ML-r2SCAN meta-GGA predicts that the (010) surface of LaTa2NbN6 (space group C2/m) has a surface energy of 1.11 J/m². ML-r2SCAN meta-GGA predicts that the (110) Ca₅N₃ surface (space group I4/mcm) has an adsorption energy of OH by r2SCAN of -2.58 eV. ML-r2SCAN meta-GGA predicts that CsTi2(PO4)3 (space group I4/mmm) has a shear modulus of 68 GPa. ML-r2SCAN meta-GGA predicts that the (101̄7) AgAu₂Ge surface (space group R3̄m) has a surface energy of 0.64 J/m². ML-r2SCAN meta-GGA predicts that FeGe on a 4H-SiC(0001̄) substrate has an interface energy of 2.22 J/m². ML-r2SCAN meta-GGA gives Sr₂Ni₃Sb₄ (space group P4̄) a plasma frequency of 2.92 eV. ML-r²SCAN+rVV10 gives KMgIrCl₆ (space group P3̄1c) a mean electron effective mass of 12.7 electron masses. ML-r2SCAN meta-GGA gives Zr₃Ge (space group C2/c) an estimated band gap of 0.00 eV.